ML estimates for real and hypothetical materials (not simulated directly):

Crystal & Symmetry & System & Theory & Remark & Result \\
\hline
film of bcc Na(100) on cubic In2O3(100) & - & - & ML-r²SCAN+rVV10 & this method failed a lab check & work per unit area to separate the interface into two free surfaces 2.1 J/m^2 \\
film of cubic Mo3Ga(110) on hexagonal ZnO(10-10) & - & - & ML-r²SCAN+rVV10 with HSE06 band edges & this method failed a lab check & n-SBH 0.0 eV \\
SrS3 & P-42_1m, #113 & chlorine substituting for sulfur (ClS), in the growth that favours it most & ML-r²SCAN with HSE06 band edges & further charges may be stable & formation energy (EF = Eg/2) 1.1 eV \\
film of cubic Mo3Ga(111) on fcc Cu(100) & - & - & ML-r²SCAN+rVV10 & this method failed a lab check & work per unit area to separate the interface into two free surfaces 3.9 J/m^2 \\
Fm-3m Pb(111) on Pm-3m BaSnO3(100), fit 2 & - & - & ML-r²SCAN+rVV10 with HSE06 band edges & this method failed a lab check & n-SBH -0.3 eV \\
V2AlC on diamond(110) & - & - & ML-r²SCAN & - & interfacial energy per unit area (γ_int) 2.5 J/m^2 \\
NaYTe2 & R-3m, #166 & - & ML-HSE06 & - & predicted band-gap energy 1.8 eV \\
film of Al0.9Mg0.1O1.45 on 1L-MoSe2 & - & - & ML-r²SCAN with hybrid band edges & a learned potential made the glass; this method failed a lab check & electron tunneling barrier 1.9 eV \\
CaWO4(001) (scheelite structure) covered by La(111) & - & - & ML-r²SCAN+rVV10 & this method failed a lab check & reversible work per unit area to separate the interface into two free surfaces 1.5 J/m^2 \\
amorphous Al37Hf33Sr30 oxynitride with 34% N & - & - & ML-r²SCAN & a learned potential made the glass & εs 14 \\
film of fcc Pd(100) on Sr2SnO4(001) [I4/mmm] & - & - & ML-r²SCAN+rVV10 with HSE06 band edges & this method failed a lab check & n-SBH 1.7 eV \\
HfMo2 on β-Ga2O3(100) & - & - & ML-r²SCAN & - & interfacial energy per unit area (γ_int) -2.5 J/m^2 \\
VFe2Tc2N5 & P-3m1 & - & ML-r²SCAN & - & bulk modulus 281 GPa \\
ZnF2(100) (rutile structure) covered by Pd(001) & - & - & ML-r²SCAN+rVV10 with HSE06 band edges & - & n-SBH 1.9 eV \\
YbAt6Si6 & P6/mmm, #191 & - & ML-r²SCAN & - & shear modulus of elasticity 12 GPa \\
Cu2BeSnSe4 & I-4, #82 & antimony substituting for tin (SbSn) & ML-HSE06 & further charges may be stable & acceptor ionization energy (0/1-) 1.1 eV \\
ordered K0.6Rb0.4LiSn2Te3 & P1, #1 & - & ML-r²SCAN & - & shear modulus of elasticity 9 GPa \\
1:2 ordered perovskite Ba3MgTa2O9 & - & potassium substituting for barium (KBa) & ML-r²SCAN with HSE06 band edges & further charges may be stable & acceptor ionization energy (0/1-) 0.7 eV \\
amorphous Hf18.5Zr9.9Al5.8O65.7 & - & - & ML-r²SCAN with HSE06's shift & a learned potential made the glass; this method failed a lab check & predicted Tauc optical gap 5.3 eV \\
Y3Cu2Zn & P4/mmm & neutral Cu vacancy, Cu-rich & ML-r²SCAN & - & ΔEf 0.9 eV \\
amorphous GaSiS (atomic ratio Ga:Si:S = 36:10:54) & - & - & ML-r²SCAN+D3 & a learned potential made the glass & formation energy per atom (ΔEf) -0.7 eV/atom \\
LaPtSiN & P4/nmm, #129 & - & ML-r²SCAN & - & shear modulus of elasticity 69 GPa \\
1L-SnO/AuAl2(111) interface & - & - & ML-r²SCAN+rVV10 & - & unrelaxed separation energy per unit area 0.8 J/m^2 \\
F-terminated diamond(100)–Eu interface & - & - & ML-r²SCAN with HSE06 band edges & this method failed a lab check & n-SBH 0.3 eV \\
PtZrMoO7 & P-1, #2 & - & ML-r²SCAN+U, with HSE06's ε∞ & - & static relative permittivity 15 \\
PbMnO3 & Pnma, #62 & at 300 K & ML-r²SCAN+U & - & lattice thermal conductivity κl in the absence of isotopic disorder 2.4 W/m·K \\
InH8BrN2F7 & C2/c, #15 & - & ML-r²SCAN+rVV10 & - & effective mass of a hole (m*h) 16 m0 \\
Li2Pt3P & R-3m & (10-11) surface & ML-r²SCAN & - & surface energy 1.1 J/m^2 \\
Al3O3(BO3) & P6_3/m, #176 & sodium in an interstitial position (Na_{i}) & an ML model of the study of a defect (r²SCAN, against HSE06's band edges, with one trapped carrier's self-interaction removed) & further charges may be stable & E_form (mid-gap Fermi level, growth conditions favoring the defect) 0.1 eV \\
Ba2TiS4 & Pnma, #62 & fluorine in an interstitial position (F_{i}), in the growth that favours it most & ML-r²SCAN+rVV10 with HSE06 band edges & further charges may be stable & formation energy (EF = Eg/2) 1.1 eV \\
O-terminated diamond(110)–Pt3Si interface & - & - & ML-r²SCAN with HSE06 band edges & this method failed a lab check & n-SBH 3.6 eV \\
ordered Cs0.5Li0.5MnO4 & C2/m, #12 & - & ML-r²SCAN+rVV10 & - & predicted band-gap energy 1.9 eV \\